Estimates, from a fitted model

# ML-estimated C44 [GPa]; ML-estimated volume per atom [Å³]; ML-estimated thermal conductivity λ [W/(cm K)]; ML-estimated shear modulus G [GPa]
Ta4W9: 120 16.60 0.9 120
Cs0.6Rb0.4NiCl3: 6.1 25.9 0.008 9
AsPt3: 48 15.31 0.034 46
CoCrPt: 130 13.02 0.22 100
Nd0.6Ho0.4: 19 32.8 0.09 19
Mo3Mg7: 43 19.09 0.09 40
TiRhNi: 90 13.45 0.13 77
W2MnP: 130 13.36 0.13 120
Sr(BrO3)2: 17 16.37 0.016 16
VY (Fm-3m, No. 225): 28 22.3 0.16 27
PdC: 58 11.51 0.26 60
Ti(WO4)2: 29 16.56 0.037 33
FeSc2O4 (Fd-3m, No. 227): 78 11.87 0.057 62
Na4AlH7: 18 11.58 0.029 20
In23Mn23Ni54: 80 13.88 0.28 40
K2YbBr5: 7.0 34.5 0.009 7.6